Estimated by a model fitted to DFT

{"compound": "2H-WSe2", "system": "Ge_{W}-As_{Se} complex", "method": "ML-predicted DFT-HSE06", "remark": "shallow levels aren't counted", "(2−/3−) thermodynamic transition level above the valence band edge [eV]": 1.32}